# Values estimated by a neural network for materials that may not exist (not first-principles results)

ML-DFT (r2SCAN) run on tin magnesium sulfide SnMgS2 [P3m1], 300 K finished: lattice thermal conductivity κ_pure of isotopically pure material = 3.8 W m-1 K-1
ML-r²SCAN with HSE06 band edges run on Ni2In/α-Ga2O3(11-20) Schottky contact (remark: this method failed a lab check) finished: electron injection barrier = 0.79 eV
ML-r²SCAN with HSE06 band edges run on Sr2V2O7 [I213], interstitial Sr, in the growth that favours it most (remark: further charges may be stable) finished: defect formation energy with E_F halfway between the VBM and CBM = -0.15 eV
ML-DFT (r2SCAN) run on Sc-Mo compound Sc2Mo3 [C2] finished: modulus of rigidity = 50 GPa
ML-r²SCAN+rVV10 run on Zn2Al [R-3m], (01-18) surface finished: WF = 4.25 eV
ML-DFT (r2SCAN) run on TiRu3Nb4 [P4/mmm] finished: E_f = -0.32 eV/atom
ML-r²SCAN with HSE06 band edges run on KPO3 [P21/c], Ba on K's site, in the growth that favours it most (remark: further charges may be stable) finished: defect formation energy with E_F halfway between the VBM and CBM = 0.05 eV
ML-DFT (r2SCAN) run on IrSr2ReO6 [P21/c] finished: effective mass of electrons = 1.41 m₀
ML-DFT (r2SCAN) run on CaGeN2(110) surface [Pna21], from the bulk band edges finished: E_vac − E_VBM = 4.08 eV
ML-r²SCAN+rVV10 run on Ca4As2Te [P21/m] finished: effective mass of electrons = 0.58 m₀
ML-r²SCAN+rVV10 run on In3N2O2F11(100) surface [C2/m] finished: E_vac − E_VBM = 8.17 eV
ML-r²SCAN+rVV10 with HSE06 band edges run on CuPd(110) on C(111) (diamond structure) finished: electron injection barrier = 3.86 eV
ML-r²SCAN+rVV10 run on Ba2Mn2Sb2O [P63/mmc] finished: hole effective mass m_p* = 0.70 m₀
ML-r²SCAN+rVV10 run on CuZn(110) on MoN(0001) (δ-MoN type) (remark: this method failed a lab check) finished: work of separation W_sep = 2.46 J/m²
ML-hybrid DFT (HSE06) run on lithium lead tantalum chloride LiPbTa6Cl18 [P-31c] finished: predicted band-gap energy = 0.76 eV
ML-r²SCAN+rVV10, averaged at 300 K run on YMo2BiO9 [C2/c] finished: direction-averaged hole mass = 3.23 m₀